intermetallic Ca₂Zn₂Ga₃ [#12] / ML-r2SCAN meta-GGA / imaginary dielectric function ε_2 (interband only) at 1 eV 34
ruthenium monosilicide (110)/iridium(111) interface / ML-r2SCAN+rVV10 / interfacial distance 2.1 angstrom
calcium iridium silicide Ca₂IrSi [#11] / ML-r2SCAN meta-GGA / DOS(E_F) 0.46 per eV per atom
Ru₁₀BP₄ [#166] / ML-r2SCAN meta-GGA / volume-specific absorption cross-section σ_abs/V of a small sphere in H₂O (400–700 nm) 16 μm²/μm³